Crystal  Space group  Method  Result
Au₂ZrCoO₆  Cmmm  ML-r2SCAN+U and HSE06  ε_inf 6.0
PbTeI  C2/m  ML-HSE06, on the structure from r2SCAN+rVV10  ε_∞ (HSE06) 9
Ga₃In₄AlF₂₄  R3̄  ML-DFT-HSE06  ε_inf 2.1
magnesium silicon nitride  I4̄2d  ML-DFT-r2SCAN  ε_inf 4.1
InAl2Sb3  Cc  ML-r2SCAN and r2SCAN+rVV10  ε_inf 11
AlOsNbMg  F4̄3m  ML-r2SCAN and r2SCAN+rVV10  ε_inf 24
Ga₅K₃Cs₂O₁₀  P3̄m1  ML-DFT-r2SCAN  high-frequency dielectric constant ε_∞ (r2SCAN) 3.0
NbKTe₂  P6₃/mmc  ML-DFT-r2SCAN  high-frequency dielectric constant ε_∞ (r2SCAN) 13
GaYO₃  Pnma  ML-HSE06, on the structure from r2SCAN  ε_∞ (HSE06) 4.0
AgYBaTe₃  P1  ML-DFT-HSE06  ε_inf 7.5
CaSrBa₂O₄  I4/m  ML-DFT-r2SCAN  ε_inf 3.8
Li8HfV4O16  I41md  ML-DFT-HSE06  ε_inf 3.3
CdBeGe2P4  I-4  ML-DFT-r2SCAN  high-frequency dielectric constant ε_∞ (r2SCAN) 10
PdTbKO₃  C2/m  ML-DFT-HSE06  ε_inf 4.3
GaGeO₃  P3̄1m  ML-r2SCANh  ε_inf 3.5
CeKGeS₄  P2₁  ML-DFT-HSE06  ε_inf 4.3
NaTaO3  Fd-3m  ML-DFT-r2SCAN  high-frequency dielectric constant ε_∞ (r2SCAN) 4.3
BaCu₄TiO₁₇P₄  P4/nmm  ML-HSE06, on the structure from r2SCAN  ε_inf 3.1
VNa₂Te₉As₈  Ibam  ML-DFT-HSE06  ε_inf 11
SiBi₃AsO₈  R3̄  ML-DFT-r2SCAN  high-frequency dielectric constant ε_∞ (r2SCAN) 4.6
Ir₄K₁₂O₁₇  P4  ML-DFT-r2SCAN  ε_inf 4.4
LiV₃O₁₂Te₂  P1̄  ML-DFT-r2SCAN  ε_inf 5.1
HgCs₂S₂  Pbam  ML-r2SCAN and r2SCAN+rVV10  ε_inf 3.5
chromium niobate  Cmmm  ML-DFT-HSE06  ε_inf 5.5
Ga₂Zr₂SiICl₆  P1̄  ML-DFT-r2SCAN  high-frequency dielectric constant ε_∞ (r2SCAN) 5.8
C₈H₁₄O₅  P2₁  ML-DFT-r2SCAN  high-frequency dielectric constant ε_∞ (r2SCAN) 2.3
Be₄B₂As₂Se₂SO  Cmc2₁  ML-DFT-r2SCAN  high-frequency dielectric constant ε_∞ (r2SCAN) 6.6
Cd₄Te₂SeO  I4̄  ML-DFT-r2SCAN  high-frequency dielectric constant ε_∞ (r2SCAN) 7.7
strontium arsenate  P2₁/c  ML-DFT-HSE06  ε_inf 2.8
strontium pyrovanadate  Pmn2₁  ML-r2SCANh  ε_inf 3.5
Zn₃Te₂S  Cc  ML-DFT-r2SCAN  high-frequency dielectric constant ε_∞ (r2SCAN) 7.2
InCaF₅  Immm  ML-DFT-r2SCAN  high-frequency dielectric constant ε_∞ (r2SCAN) 2.0